compound  space group  theory  remark  result
Ge26H40Sr2  #2  ML-r2SCAN+rVV10  -  Poisson ratio 0.253
MoPtBa2O6  #2  ML-r²SCAN  -  estimated least direct gap 0.86 eV
Ba3Pb2B3O9Br  #20  ML-r²SCAN  -  largest longitudinal d 1.3 pC/N
Mn2MgSnP  Cmc21  ML-r2SCAN+rVV10  probably metallic, and in good metals electrons carry most of the heat  minimum lattice thermal conductivity 0.85 W/(m K)
Ga3InV3Al6Mn  #38  ML-r²SCAN  -  lowest plasmon 16.5 eV
KNaAg2Se2  P-3m1  ML-r2SCAN+rVV10  -  net magnetic moment 0.000 μB per atom
Cu3Au-type HfIr3(100) on tetragonal ZnGa2Te4(100)  -  ML-r2SCAN+rVV10 with HSE06 band edges  this method failed a lab check  hole barrier 0.30 eV
YCl2F  #194  ML-r2SCAN+rVV10 shifted to the HSE06 gap  -  birefringence at 589 nm 0.065